In$_{2}$VO$_{4}$(PO$_{4}$) (I$\bar{4}$m2), absolute temperature 300 K by ML-DFT-r2SCAN => LTC along the c-axis 5.5 W/(m K)
Pu3Se (Pm-3m) by ML-DFT-r2SCAN => degree of spin polarisation at the Fermi energy 50 %
triclinic In$_{4}$Sn$_{3}$O$_{12}$(001) grown on orthorhombic Ag$_{2}$O$_{3}$(010) by ML-r2SCAN+rVV10 => interface dipole barrier 0.11 eV
Hf$_{6}$Cu$_{16}$Si$_{7}$ (Fm$\bar{3}$m) by ML-DFT-r2SCAN => interband ε$_{2}$ at 0.5 eV 68
Cu$_{3}$MoO$_{6}$ (P2$_{1}$/c) by ML-DFT-r2SCAN => energy distance to the next-lowest conduction band with the same spin orientation 0.01 eV
SrSnO$_{3}$ (I4/mcm), F$_\text{O}$ defect by ML-DFT-HSE06 (remark: further charges may be stable) => (1+/0) charge transition level below the CBM 0.01 eV
Pb2FeTaO6 (I4mm) by ML-r2SCAN+U => zone-center wavenumber ν$_{LO}$ of the highest longitudinal mode 830 cm^-1
SrMgZnMo$_{3}$O$_{12}$ (R$\bar{3}$c) by ML-r2SCAN shifted to the HSE06 gap => refractive index at 589 nm for light polarized along c 1.96